Estimates for ideal, clean interfaces

1. TiRe(100) on an YB2(11-20) substrate: surrogate r²SCAN+rVV10 ideal work of separation 4.55 J m-2
2. SiC(110) (F-43m) on a rhombohedral LaAlO3(10-14) substrate: surrogate r²SCAN+rVV10 ideal work of separation 3.22 J m-2
3. I4/m Nb5Te4(110) on P6/mmm NdGa2(0001): surrogate r²SCAN+rVV10 ideal work of separation 1.58 J m-2
4. Fe(110) on a Cu(100) substrate: surrogate r²SCAN+rVV10 ideal work of separation 3.62 J m-2
5. C2/m Gd3BiO3(100) on F-43m GaAs(110): surrogate r²SCAN+rVV10 ideal work of separation 1.18 J m-2
6. NbPd3(112) on a Ta(110) substrate: surrogate r²SCAN+rVV10 ideal work of separation 4.59 J m-2
7. Pb(111) on Mo-ended MoB2(0001) (rhombohedral MoB2 structure): surrogate r²SCAN+rVV10 (remark: this method has passed no lab check, and failed one on pairs that react) ideal work of separation 2.52 J m-2
8. HfN(100) on a TaTe2(20-1) substrate: surrogate r²SCAN+rVV10 ideal work of separation 1.51 J m-2
9. ZrSi2(001) on a Hf2Te(001) substrate: surrogate r²SCAN+rVV10 ideal work of separation 1.92 J m-2
10. NbAs2(10-1) on an YCu5(0001) substrate: surrogate r²SCAN+rVV10 ideal work of separation 2.48 J m-2
11. YH2(110) on a Hf2Ge(112) substrate: surrogate r²SCAN+rVV10 ideal work of separation 2.34 J m-2
12. I4/mcm Zr2Ni(211) on Cmcm HfTe5(021): surrogate r²SCAN+rVV10 ideal work of separation 2.94 J m-2